Predictions of a model fitted to DFT for known or invented materials:

a-Si-Ta-Ti-O-N (cation ratio Si:Ta:Ti = 68:23:9, N/(N+O) = 0.35) | ML-HSE (remark: a learned potential made the glass) | estimated band gap including tail states: 3.1 eV
TlK2Br3 (space group Immm, No. 71) | ML-r²SCAN+rVV10 | estimated E_gap: 3.8 eV
(211)-oriented InAuTi6 surface (space group Pm-3, No. 200) | ML-RPBE | RPBE adsorption energy of CH3: -0.2 eV
a-Ti–B–H (42 at.% Ti, 17 at.% B and 41 at.% H, 2.002 g/cm3) | ML-r²SCAN+rVV10 (remark: a learned potential made the glass) | tensile modulus: 144 GPa